compound; space group; method; conduction-band effective mass [m_0]
Cs2AuNbTe4; Fddd, No. 70; ML-r²SCAN+rVV10; 1.60
CsBeVS3; Pnma, No. 62; ML-r2SCAN; 3.5